These calculated values have been blurred a little, so none is exact

Task: estimate the approximate HSE06 result for the Y_Zr-Y_Zr pair in zircon, ZrSiO4.
Answer: neutral binding energy 0.62 eV